ZnB2SnO6 [Ibca] by ML-r2SCANh => high-frequency dielectric constant ε_∞ 3.28
Sc2(SO3)2(SO4) [P21/c] by ML-r2SCANh => static dielectric constant κ 8.2